Estimates, from a fitted model

# ML-estimated Youngs modulus [gigapascals]; ML-estimated melting point [K]; ML-estimated formation enthalpy [eV/atom]; ML-estimated volume per atom [Å^3]; ML-estimated bulk modulus [GPa]
Cr3GaNi: 200, 1480, -0.12, 12.52, 159
Ti2Al0.65Ga0.35C: 270, 2175, -0.77, 13.75, 146
Nb9.47Co3.53: 220, 1780, -0.09, 16.01, 209
Cu0.9Ba0.1: 90, 1213, -0.02, 15.18, 82
InSiMo: 230, 1580, -0.20, 16.83, 137
Pd0.72Rh0.28 [Fm-3m]: 190, 1737, 0.04, 14.49, 204
Ce2GdC2 [P4/mbm]: 80, 1722, -0.48, 21.4, 65
TiRhMg: 120, 1413, -0.51, 16.36, 114
Sr3FeN3: 80, 1372, -0.78, 19.11, 70
B6Sb: 350, 2145, -0.11, 10.14, 148
Ba0.42Ni4Sb6.17Sn5.83: 120, 1042, -0.27, 22.8, 86
HfTaTiCrZrC5: 430, 2918, -0.80, 11.18, 250
Ti0.4V0.6C: 480, 2864, -0.74, 9.66, 262
Ti2V2C3Pb: 270, 2253, -0.61, 12.15, 188
Zr2Al4Si5: 180, 1395, -0.42, 16.89, 108
CaMnSb [P63/mmc]: 70, 1537, -0.70, 25.4, 44.3
P3Si2Pd5: 120, 1210, -0.55, 14.73, 144
Ti0.8V0.2C: 470, 3030, -0.88, 10.19, 250
La3Si5: 110, 1763, -0.75, 22.3, 76
Hf2Fe4Ge5: 200, 1542, -0.41, 14.44, 162
DyFe4Sb12: 130, 1185, -0.21, 22.2, 91
CaP2: 80, 1358, -0.87, 20.9, 50
Cs2NiO2: 25, 1043, -1.34, 26.6, 23.1
La0.96Sm0.04SiPt: 100, 1908, -1.16, 21.9, 132
ZrCaC5TiCuNb [Fm-3m]: 290, 2276, -0.55, 11.97, 191
Cr0.96Mo0.04CoNi: 240, 1489, 0.01, 11.38, 192
CaTiNbN: 160, 1884, -0.88, 16.58, 119
AlC2N: 440, 2114, -0.45, 8.74, 239
Cr0.85Ni0.15As0.97: 150, 1355, -0.33, 15.32, 97
Co2Si2O7 [C2/m]: 200, 1597, -2.25, 10.25, 139
Ti4AlC3: 330, 2626, -0.89, 12.12, 176
Ti0.18Nb0.82C: 500, 3496, -0.78, 10.87, 291